{"compound": "melt-quenched amorphous Ga-Al-Ti-O-N (cation ratio Ga:Al:Ti = 60:36:4, N/(N+O) = 0.09)", "method": "ML-r2SCAN", "remark": "a learned potential made the glass", "formation energy [eV/atom]": -2.44}
{"compound": "melt-quenched amorphous Ge–Si–Sb–Se–S (9 at.% Ge, 10 at.% Si, 9 at.% Sb, 27 at.% Se and 45 at.% S)", "method": "ML-r²SCAN+D3", "remark": "a learned potential made the glass", "formation energy [eV/atom]": -0.28}
{"compound": "melt-quenched amorphous Ge–Te–Se (57 at.% Ge, 19 at.% Te and 24 at.% Se)", "method": "ML-r²SCAN+D3", "remark": "a learned potential made the glass", "formation energy [eV/atom]": 0.00}
{"compound": "melt-quenched amorphous Ta-La-Si-O-N (cation ratio Ta:La:Si = 45:28:27, N/(N+O) = 0.32)", "method": "ML-r2SCAN", "remark": "a learned potential made the glass", "formation energy [eV/atom]": -2.52}
{"compound": "amorphous Si78Ta13Al9 oxynitride with 26% N", "method": "ML-r2SCAN", "remark": "a learned potential made the glass", "formation energy [eV/atom]": -2.34}
{"compound": "melt-quenched amorphous Si-Ta-La-O-N (cation ratio Si:Ta:La = 44:35:21, N/(N+O) = 0.34)", "method": "ML-r2SCAN", "remark": "a learned potential made the glass", "formation energy [eV/atom]": -2.41}
{"compound": "melt-quenched amorphous Si-Sc-O-N (cation ratio Si:Sc = 59:41, N/(N+O) = 0.27)", "method": "ML-r2SCAN", "remark": "a learned potential made the glass", "formation energy [eV/atom]": -2.66}
{"compound": "melt-quenched amorphous Al-Si-Sr-O-N (cation ratio Al:Si:Sr = 47:44:9, N/(N+O) = 0.18)", "method": "ML-r2SCAN", "remark": "a learned potential made the glass", "formation energy [eV/atom]": -2.68}
{"compound": "melt-quenched amorphous LaSiTiOx (La:Si:Ti = 56:40:4)", "method": "ML-r2SCAN", "remark": "a learned potential made the glass", "formation energy [eV/atom]": -3.44}
{"compound": "melt-quenched amorphous SiLaScOx (Si:La:Sc = 48:40:12)", "method": "ML-r2SCAN", "remark": "a learned potential made the glass", "formation energy [eV/atom]": -3.38}
{"compound": "amorphous Al51Si49 oxynitride with 21% N", "method": "ML-r2SCAN", "remark": "a learned potential made the glass", "formation energy [eV/atom]": -2.56}
{"compound": "melt-quenched amorphous Al-Ge-Mg-Ti-O-N (cation ratio Al:Ge:Mg:Ti = 49:33:9:9, N/(N+O) = 0.3)", "method": "ML-r2SCAN", "remark": "a learned potential made the glass", "formation energy [eV/atom]": -2.20}
{"compound": "melt-quenched amorphous Ga–Sb–Te (4 at.% Ga, 32 at.% Sb and 64 at.% Te)", "method": "ML-r²SCAN+D3", "remark": "a learned potential made the glass", "formation energy [eV/atom]": -0.02}
{"compound": "melt-quenched amorphous Ga–S (54 at.% Ga and 46 at.% S)", "method": "ML-r²SCAN+D3", "remark": "a learned potential made the glass", "formation energy [eV/atom]": -0.66}
{"compound": "melt-quenched amorphous Ga–As–Se–S (23 at.% Ga, 16 at.% As, 30 at.% Se and 31 at.% S)", "method": "ML-r²SCAN+D3", "remark": "a learned potential made the glass", "formation energy [eV/atom]": -0.36}
{"compound": "melt-quenched amorphous SiLaYScOx (Si:La:Y:Sc = 64:18:11:7)", "method": "ML-r2SCAN", "remark": "a learned potential made the glass", "formation energy [eV/atom]": -3.22}
{"compound": "melt-quenched amorphous SiAlScOx (Si:Al:Sc = 57:28:15)", "method": "ML-r2SCAN", "remark": "a learned potential made the glass", "formation energy [eV/atom]": -3.07}
{"compound": "melt-quenched amorphous Mg-Si-Ta-O-N (cation ratio Mg:Si:Ta = 59:35:6, N/(N+O) = 0.08)", "method": "ML-r2SCAN", "remark": "a learned potential made the glass", "formation energy [eV/atom]": -2.76}
{"compound": "amorphous As72Ti28 oxide", "method": "ML-r2SCAN", "remark": "a learned potential made the glass", "formation energy [eV/atom]": -2.15}
{"compound": "melt-quenched amorphous Ga–Sb–Se (31 at.% Ga, 9 at.% Sb and 60 at.% Se)", "method": "ML-r²SCAN+D3", "remark": "a learned potential made the glass", "formation energy [eV/atom]": -0.51}
{"compound": "amorphous Sb59Sc33Al8 oxynitride with 35% N", "method": "ML-r2SCAN", "remark": "a learned potential made the glass", "formation energy [eV/atom]": -1.73}
{"compound": "amorphous Sb53La38Al9 oxide", "method": "ML-r2SCAN", "remark": "a learned potential made the glass", "formation energy [eV/atom]": -2.58}
{"compound": "melt-quenched amorphous YMgSiOx (Y:Mg:Si = 41:33:26)", "method": "ML-r2SCAN", "remark": "a learned potential made the glass", "formation energy [eV/atom]": -3.31}
{"compound": "amorphous Ta48Al39S13 oxide", "method": "ML-r2SCAN", "remark": "a learned potential made the glass", "formation energy [eV/atom]": -2.93}